Surrogate-model predictions

With ML-predicted HSE06, we obtain for the Re-on-Hf substitution in the first coordination shell of one Sr atom in place of a host Hf atom in monoclinic HfO2 a fixed-charge binding energy (q = +1) of 1.67 eV.
With ML-predicted HSE06, we obtain for the 1NN complex of S occupying one O site with the Sn-on-Al substitution in θ-Al2O3 (remark: shallow levels aren't counted) a +1/-1 level below the conduction band minimum of 1.59 eV.
Calculations on the Mg-on-Zr substitution and In occupying one Zr site on neighbouring sites in monoclinic ZrO2 with ML-predicted HSE06 (remark: shallow levels aren't counted) yield a depth of the +2/+1 level below the CBM of 4.94 eV.
With ML-estimated HSE06, we obtain for the 1NN complex of the In_Ge substitutional defect with substitutional Sr on the Ge site in rutile GeO2 [P42/mnm] (remark: shallow levels aren't counted) a transition level above valence band (-1/-2) of 1.65 eV.
Calculations on the first-neighbour pair formed by the Li interstitial and As occupying one Ga site in zinc-blende GaAs [F-43m] with ML-estimated HSE06 (remark: shallow levels aren't counted) yield a +3/+2 charge-state transition energy above the VBM of 0.08 eV.
Calculations on one N atom in an interstitial position paired with a single Sc atom replacing Si at nearest-neighbour distance in 4H-SiC with ML-predicted HSE06 yield an equilibrium binding energy at the valence band's top of 1.35 eV.
Calculations on F at an O site next to Hf in place of one Zr atom in ZrSiO4 [I41/amd] with ML-HSE06 (remark: shallow levels aren't counted) yield a +1/-1 level below the conduction band minimum of 1.11 eV.
With estimated HSE06, we obtain for C on Si's site next to interstitial Li in β-Si3N4 (remark: shallow levels aren't counted) a location of ε(-1/-3) above the valence band edge of 4.8 eV.
Calculations on the nearest-neighbour configuration of K occupying one Ga site and substitutional B on the Ga site in wurtzite GaN with surrogate HSE06 yield a binding energy (attraction positive) for B_Ga(0) + K_Ga(-2) → B_Ga–K_Ga(-2) of 0.77 eV.
Calculations on the Lu_Si-Li_i pair in α-quartz SiO2 with surrogate HSE06 (remark: shallow levels aren't counted) yield a location of ε(0/-2) above the valence band edge of 7.43 eV.
With surrogate HSE06, we obtain for the 1NN complex of a single F interstitial with an extra Mn atom between lattice sites in diamond cubic Si [Fd-3m] (remark: shallow levels aren't counted) a position of the +2/+1 level above the VBM of 0.09 eV.
Calculations on interstitial Be atoms in the +2 charge state in CdTe (zinc-blende) with ML-r2SCAN yield a migration barrier of 0.61 eV.
Calculations on the O_S-Cr_i complex in cubic ZnS with estimated HSE06 yield a fixed-charge binding energy for O_S(0) + Cr_i(+1) → O_S–Cr_i(+1) of 0.38 eV.
With ML-estimated HSE06, we obtain for Al at a Ge site beside Ag on the Ge site in diamond-cubic Ge [Fd-3m] a binding energy of the complex formed via Ag_Ge(-1) + Al_Ge(-1) → Ag_Ge–Al_Ge(-2) of 0.2 eV.
With ML-predicted HSE06, we obtain for the nearest-neighbour configuration of the Ti-on-W substitution and the F_S substitutional defect in bulk 2H-WS2 a binding energy of the 0 complex of 1.35 eV.
With ML-predicted HSE06, we obtain for one Mg atom in place of a host Si atom in the first coordination shell of a single Ni atom replacing Si in hafnon, HfSiO4 a binding energy (positive if they attract) (Mg_Si(-2) + Ni_Si(-2) → Mg_Si–Ni_Si(-4)) of -1.17 eV.